compound; symmetry; case; method; percent of heat-carrying phonon scattering due to four-phonon processes
strontium selenite; No. 11; T/K = 300; ML-r²SCAN; 14.1
Na3Sc(BO3)2; P21/c; at 300 K; ML-r²SCAN; 29.7
SrMg₂Bi₂; No. 164; T/K = 300; ML-r2SCAN+rVV10; 13.3
Li2HfO3; Pmm2; at 300 K; ML-r2SCAN+U; 16.0
BeGa₈HgP₈S₂; No. 160; T/K = 300; ML-r²SCAN; 15.3
CaRh₂Se₄; No. 62; T/K = 300; ML-r²SCAN; 5.68
Rb₂As₃Br; No. 15; T/K = 300; ML-r2SCAN+rVV10; 17.6
ordered Hg₀.₈Zn₀.₂S; No. 12; T/K = 300; ML-r²SCAN; 29.2
La₂InSbO₇; No. 74; T/K = 300; ML-r²SCAN; 9.4
Ba₁₀Mg₃Zn₂S₁₅; No. 62; T/K = 300; ML-r2SCAN+rVV10; 5.76
ZnBi₂O₄; No. 227; T/K = 300; ML-r2SCAN+U; 12.4
ZnFe₂F₆; No. 136; T/K = 300; ML-r2SCAN+U; 11.0
Ra₃CdNb₂O₉; No. 164; T/K = 300; ML-r²SCAN; 12.4
CaBF₅; No. 15; T/K = 300; ML-r²SCAN; 42.6
InGaHgTe₄; No. 82; T/K = 300; ML-r2SCAN+rVV10; 15.1
ZnHf2S6; P222; at 300 K; ML-r²SCAN; 7.8
Sr₄RhSbO₈; No. 65; T/K = 300; ML-r²SCAN; 25.0
CdFeCr₄O₈; No. 8; T/K = 300; ML-r2SCAN+U; 5.57
CaInFeS4; Cmcm; at 300 K; ML-r²SCAN; 14.9
Ga₂SiO₅; No. 1; T/K = 300; ML-r²SCAN; 9.1
KNaSmTaO₅; No. 164; T/K = 300; ML-r²SCAN; 13.7
Mg2PbAs2; P63/mmc; at 300 K; ML-r2SCAN+rVV10; 16.3
Ca₂Zn₂NiO₅; No. 156; T/K = 300; ML-r²SCAN; 9.0
ScSbO₄; No. 109; T/K = 300; ML-r²SCAN; 3.26
LiZnGe₃N₅; No. 4; T/K = 300; ML-r²SCAN; 3.11
Cd₃InBi₄As₃Se₁₆; No. 15; T/K = 300; ML-r2SCAN+rVV10; 12.4
sodium zinc antimonide; No. 194; T/K = 300; ML-r²SCAN; 20.8
MnGeO4; P2/c; at 300 K; ML-r2SCAN+U; 2.28
Ba₂MgC₆O₆N₆; No. 148; T/K = 300; ML-r²SCAN; 6.8
CuAs₂O₆; No. 15; T/K = 300; ML-r²SCAN; 28.0
CrSnAsO₆; No. 102; T/K = 300; ML-r2SCAN+U; 2.51
Sc₃AlVSe₇; No. 173; T/K = 300; ML-r²SCAN; 5.27